Crystal; Space group; Method; Result
cubic Ca2YScPt8; P-43m; ML-r2SCAN; spin-orbit-corrected formation energy per atom -1.01 eV/atom
Sc6PtRh5; Immm; ML-r2SCAN; imaginary part of the interband dielectric function at 0.75 eV 42.9